Learned estimates of DFT results

Q: What does ML-PBEsol give for MgSnBi2 [#59]?
A: The ρ<sub>calc</sub> is 8.1 g cm⁻³.

Q: What does ML-r²SCAN give for Ti3Cr4Ga2 [C2/m]?
A: The √⟨v_F²⟩ is 2.1 ×10⁵ m/s.